Machine-learning estimates, not calculations

ML-predicted r²SCAN+rVV10 gives a film of scandium trialuminide (111) [Pm-3m] on silver(111) [Fm-3m] an ideal work of separation (W_sep) of 2.32 J/m2.